Neural-network predictions for possibly hypothetical materials (not calculations)

compound; symmetry; case; functional; remark; result
orthorhombic Li2PdO2 (001)/antiferroelectric PbZrO3 (001); -; -; ML-r2SCAN+rVV10 with HSE06 band edges; -; barrier height for holes going from Li2PdO2 to PbZrO3 0.30 eV
bilayer Nb3SiTe6; -; -; ML-r2SCAN+rVV10; this method failed a lab check; separation energy per unit area 0.360 J/m2
In0.3125Al0.25Ga0.4375P/Zn0.25Cd0.1875Mg0.5625S on GaAs(001); -; -; ML-HSE06+SOC; this method failed a lab check; barrier height for electrons going from In0.3125Al0.25Ga0.4375P to Zn0.25Cd0.1875Mg0.5625S -0.07 eV
Zn (0001)/SrO (001); -; -; ML-r2SCAN+rVV10; this method failed a lab check; interface separation energy 0.81 J/m2
orthorhombic PtWO4; No. 62; -; ML-r2SCAN+U and HSE06; -; static relative permittivity 6.08
orthorhombic NbRuP (001); No. 62; -; ML-RPBE; -; Ead of C using RPBE 1.50 eV
In0.75Ga0.25As0.4375P0.5625/In0.375Al0.625P on Si0.5Ge0.5(110); -; -; ML-HSE06+SOC; this method failed a lab check; barrier height for electrons going from In0.75Ga0.25As0.4375P0.5625 to In0.375Al0.625P 0.25 eV
orthorhombic C3H7MgNO7 (120); No. 19; -; ML-r2SCAN+rVV10; -; surface energy per unit area 0.46 J/m2
MgY2Se4 spinel; -; Cl substitutional on Se (Cl_Se); ML-r2SCAN with HSE06 band edges; further charges may be stable; charge-state transition level (0/−1) referenced to the VBM 2.60 eV
In0.625Ga0.375P0.75Sb0.25/Al0.5Ga0.5As0.375Sb0.625 on InP(001); -; -; ML-HSE06+SOC; this method failed a lab check; barrier height for electrons going from In0.625Ga0.375P0.75Sb0.25 to Al0.5Ga0.5As0.375Sb0.625 0.65 eV
amorphous molybdenum-nickel-cobalt-silicon (47 at.% Mo, 24 at.% Ni, 10 at.% Co and 19 at.% Si); -; -; ML-DFT-r2SCAN; "a learned potential made the glass; the modulus is about 15% above a fully relaxed glass's"; Young's modulus 182 GPa
hexagonal Sc3VFe4Ge4 (10-10); No. 189; -; ML-DFT-r2SCAN; -; surface energy per unit area 1.82 J/m2
orthorhombic Sr2ZrSe4 (010); No. 65; -; ML-DFT-r2SCAN; -; ionization energy 5.27 eV
orthorhombic Mg2SnGeN4 (010); No. 31; from the bulk band edges; ML-DFT-HSE06; -; ionization energy 5.50 eV
orthorhombic Ta8CoRu10Rh; No. 61; -; ML-DFT-r2SCAN; -; B0 271 GPa
orthorhombic HfNb3C (001); No. 62; -; ML-DFT-r2SCAN; -; surface energy per unit area 2.54 J/m2